Machine-learning estimates, not calculations

Task: estimate the estimated r²SCAN+rVV10 result for trigonal Ta2C(0001)/hexagonal Os(10-10).
Answer: work of separation per unit area 6.6 J/m²

Task: estimate the estimated r²SCAN+rVV10 result for the NbB(111)/Pt(001) interface (remark: this method has passed no lab check, and failed one on pairs that react).
Answer: interface separation energy 5.5 J/m²

Q: What does estimated r²SCAN+rVV10 give for tetragonal In(001)/rhombohedral Ba2PCl(0001) (remark: this method failed a lab check: work of separation)?
A: The work of separation per unit area is 0.35 J/m².

Task: estimate the estimated r²SCAN+rVV10 result for P-6m2 MoP(10-10) on P42/mnm SnO2(110) (remark: this method failed a lab check: work of separation).
Answer: work of separation per unit area 1.9 J/m²

Task: estimate the estimated r²SCAN+rVV10 result for Fm-3m LaS(100) on R-3m Ti8C5(01-12).
Answer: work of separation per unit area 1.57 J/m²

Task: estimate the estimated r²SCAN+rVV10 result for cubic Cu(110)/cubic Rh(110).
Answer: work of separation per unit area 4.04 J/m²

Task: estimate the estimated r²SCAN+rVV10 result for tetragonal Mo2N(001)/rhombohedral CrCl3(0001) (remark: this method failed a lab check: work of separation).
Answer: work of separation per unit area 0.59 J/m²

Q: What does estimated r²SCAN+rVV10 give for hexagonal Zr5Si3(0001)/cubic NiAl(111)?
A: The work of separation per unit area is 3.7 J/m².

Task: estimate the estimated r²SCAN+rVV10 result for the rutile-structured SiO2(110)/Be(0001) interface (remark: this method failed a lab check: a work of adhesion's change between two substrates).
Answer: interface separation energy 0.77 J/m²

Task: estimate the estimated r²SCAN+rVV10 result for hexagonal Re(10-11)/rhombohedral GeSb2Te4(0001) (remark: this method failed a lab check: work of separation).
Answer: work of separation per unit area 1.76 J/m²

Task: estimate the estimated r²SCAN+rVV10 result for hexagonal Co(0001)/trigonal La2O2S(01-11) (remark: this method failed a lab check: work of separation).
Answer: work of separation per unit area 1.25 J/m²

Q: What does estimated r²SCAN+rVV10 give for Pm-3m TbHg(110) on Pm-3m SrTl(100)?
A: The work of separation per unit area is 1.54 J/m².

Task: estimate the estimated r²SCAN+rVV10 result for trigonal HfTe2(0001)/rhombohedral NaHoS2(10-11) (remark: this method failed a lab check: work of separation).
Answer: work of separation per unit area 0.24 J/m²

Q: What does estimated r²SCAN+rVV10 give for P63/mmc Re(0001) on Fm-3m Au(100)?
A: The work of separation per unit area is 3.3 J/m².

Task: estimate the estimated r²SCAN+rVV10 result for cubic RuAl(110)/tetragonal PbClF(001) (remark: this method failed a lab check: work of separation).
Answer: work of separation per unit area 0.76 J/m²

Q: What does estimated r²SCAN+rVV10 give for the PtSi(210)/Ni(111) interface (remark: this method has passed no lab check, and failed one on pairs that react)?
A: The interface separation energy is 3.04 J/m².

Q: What does estimated r²SCAN+rVV10 give for the W-ended W2B(001)/Ti(0001) interface (remark: this method has passed no lab check, and failed one on pairs that react)?
A: The interface separation energy is 5.64 J/m².

Task: estimate the estimated r²SCAN+rVV10 result for tetragonal TiSb2(110)/cubic ScNi2(111).
Answer: work of separation per unit area 3.01 J/m²

Task: estimate the estimated r²SCAN+rVV10 result for orthorhombic BaMgF4(010)/hexagonal CaIn2P2(10-10).
Answer: work of separation per unit area 0.4 J/m²

Q: What does estimated r²SCAN+rVV10 give for tetragonal Gd2BiO2(001)/hexagonal Sc5Ge3(10-10)?
A: The work of separation per unit area is 2.32 J/m².

Q: What does estimated r²SCAN+rVV10 give for tetragonal Mo3B2(110)/hexagonal NbSe2(0001)?
A: The work of separation per unit area is 2.39 J/m².

Q: What does estimated r²SCAN+rVV10 give for orthorhombic BaPd(010)/hexagonal Lu(0001)?
A: The work of separation per unit area is 1.69 J/m².

Task: estimate the estimated r²SCAN+rVV10 result for tetragonal Mo2B(001)/cubic TiC(100).
Answer: work of separation per unit area 4.11 J/m²

Q: What does estimated r²SCAN+rVV10 give for hexagonal Zn(0001)/trigonal SrSb2O6(10-11) (remark: this method failed a lab check: work of separation)?
A: The work of separation per unit area is 0.9 J/m².

Task: estimate the estimated r²SCAN+rVV10 result for cubic Cs(100)/cubic La(111).
Answer: work of separation per unit area 0.42 J/m²

Task: estimate the estimated r²SCAN+rVV10 result for cubic ScS(100)/orthorhombic SrHfO3(101) (remark: this method failed a lab check: work of separation).
Answer: work of separation per unit area 0.95 J/m²

Q: What does estimated r²SCAN+rVV10 give for cubic Au(110)/trigonal Ti6O(10-10)?
A: The work of separation per unit area is 4.66 J/m².

Task: estimate the estimated r²SCAN+rVV10 result for hexagonal WC(11-20)/hexagonal ZnS(10-10) [4H polytype] (remark: this method failed a lab check: work of separation).
Answer: work of separation per unit area 1.56 J/m²

Task: estimate the estimated r²SCAN+rVV10 result for I4/mmm Mn2Au(001) on I4/m Ti4O5(001).
Answer: work of separation per unit area 2.4 J/m²

Task: estimate the estimated r²SCAN+rVV10 result for cubic TbZn(110)/cubic Cu(111).
Answer: work of separation per unit area 2.78 J/m²

Task: estimate the estimated r²SCAN+rVV10 result for cubic Ti2C(100)/tetragonal Cu2CdGeTe4(001) (remark: this method failed a lab check: work of separation).
Answer: work of separation per unit area 2.14 J/m²

Q: What does estimated r²SCAN+rVV10 give for orthorhombic NiB(010)/tetragonal CuBSe2(110) (remark: this method failed a lab check: work of separation)?
A: The work of separation per unit area is 0.85 J/m².